Estimates only: a machine-learned model predicted what each named method would give, and no value below is a calculation or measurement. Some random noise has been added.

The entry for Mo(110) on Ru-ended caesium chloride-type RuSi(111) with P at 10.2 atoms per nm² trapped beneath the film (remark: this method has passed no lab check, and failed one on pairs that react) records the ML-r2SCAN+rVV10 relaxed interfacial work of separation as 3.27 J/m².
Our ML-r2SCAN estimate of the interfacial work of separation for Bi(0001) bonded to zircon-type ZrSiO4(101) with Mg at an areal density of 8.8 nm^-2 in between (remark: not checked against measurements) is about 1.1 J/m².
For a system consisting of the nearest-neighbour configuration of Na at a site normally held by Ge and an interstitial Li atom in germanium (remark: all defects neutral), the ML-HSE06 defect-pair binding energy is 1.5 eV.
Turning to one Hf atom in an interstitial position at the junction of BaGe6 (relaxed from COD 4341768) and Si(001) (remark: an idealized interface), the ML-r2SCAN segregation energy amounts to -2.5 eV.
Turning to the defect in germanium made by adding an extra N atom between lattice sites to a cluster of four S substituted next to a vacancy, the ML-HSE06 attachment energy (one extra neutral interstitial joining a neutral cluster, positive if bound) amounts to 1.37 eV.
The ML-HSE06 stepwise interstitial binding energy for a cluster of one S substituted next to a vacancy in Si (Fd-3m) with Cr at an interstitial site attached (remark: all defects neutral) is 2.7 eV.
The entry for the Ru2Si (Co2Si type)/SiGe(110) interface with N occupying one Si site (remark: an idealized interface) records the ML-r2SCAN interfacial dopant segregation energy as -0.6 eV.
For a system consisting of the N adatom in the first coordination shell of an added C atom on top of the layer in monolayer MoTe2 (remark: all defects neutral), the ML-HSE06 pairwise binding energy is 1.3 eV.
The ML-HSE06 value of the complex binding energy (sum of the two neutral formation energies minus that of the neutral pair) for Cl at an interstitial site captured by the S vacancy in ZnS (F-43m) is 7.11 eV.
With the ML-HSE06 functional, the binding energy (separated minus paired, all defects neutral) for one Pd atom in place of a host In atom and the C_In substitutional defect side by side in InP works out to 0.6 eV.
The value we adopt for the ML-r2SCAN segregation energy (dopant energy at the best interface site minus that inside the semiconductor) of a single F interstitial at the SiGe(001) face beneath a layer of CaGe (CrB type) (remark: an idealized interface) is about -3.1 eV.
The binding energy for a vacancy on the O sublattice and the Ca-on-Ti substitution side by side in SrTiO3 (I4/mcm) (remark: all defects neutral), according to ML-HSE06, is 4.60 eV.
The ML-r2SCAN bulk-to-interface segregation energy for the Au_i defect located at the Si(001)/amorphous Al0.6Nd0.4O1.5 boundary (remark: an idealized interface; a learned potential made the glass) is about -0.17 eV.
The binding energy (separated minus paired, all defects neutral) obtained with ML-HSE06 for vanadium substituting for Si and substitutional Na on the Si site on neighbouring sites in silicon is 3.4 eV.
